Values estimated by a neural network (not calculations)

With an ML model of a dielectric-dependent hybrid+SOC, we obtain for the β-AlGaO3–β-Al0.75In0.5Ga0.75O3 heterointerface on a (010) β-AlGaO3 substrate (remark: this method failed a lab check) a conduction band offset ΔEc (positive if lower in β-AlGaO3) of -1.31 eV.

Calculations on the (100) surface of Ac3BSe6 (Cmc2_1) with ML-r2SCAN+rVV10 yield a surface energy of 0.59 J/m2.

Calculations on monolayer α-In2Se3 (octahedral In down) on VS2 with ML-r2SCAN+rVV10 yield an unrelaxed work of separation W_sep of 0.25 J/m2.

With an ML model of the study of a defect (r2SCAN, against HSE06's band edges), we obtain for Ga_Be in Cd3BeS4 (I-42m) (remark: further charges may be stable) a mid-gap defect formation energy in the most favourable chemical-potential limit of -0.67 eV.

With ML-r2SCAN+rVV10, we obtain for the (001) surface of CsIn2AlSb2Te2 (I-4m2) an ionization energy of 1.88 eV.

With ML-DFT-r2SCAN, we obtain for Y2RhSi (Amm2) an enthalpy of formation of -0.87 eV/atom.

Calculations on amorphous Bi0.34Si0.31Al0.26Zr0.09O1.48N0.146 with ML-r2SCAN with HSE06's shift (remark: a learned potential made the glass; this method failed a lab check) yield a predicted Tauc gap of 3.80 eV.

Calculations on BaSrAg4Se4 (P2_1) with ML-r2SCAN+rVV10 yield a mh* of 0.73 m0.

With ML-G0W0 with spin-orbit coupling, we obtain for Y3ScCd2Ag4Te10 (P-1) a predicted bandgap of 1.47 eV.

With ML-r2SCAN+D3, we obtain for amorphous As41Sb23Se36 (remark: a learned potential made the glass) a predicted band gap (tail states excluded) of 1.32 eV.

With ML-HSE06+SOC, we obtain for the In0.625Al0.1875Ga0.1875As–In0.6875Al0.125Ga0.1875As heterointerface on a (001) In0.75Ga0.25As substrate (remark: this method failed a lab check) a conduction band offset ΔEc (positive if lower in In0.625Al0.1875Ga0.1875As) of -0.08 eV.

With ML-r2SCAN with HSE06's shift, we obtain for amorphous Sc66Al22La12 oxide (remark: a learned potential made the glass; this method failed a lab check) a predicted Tauc gap of 5.55 eV.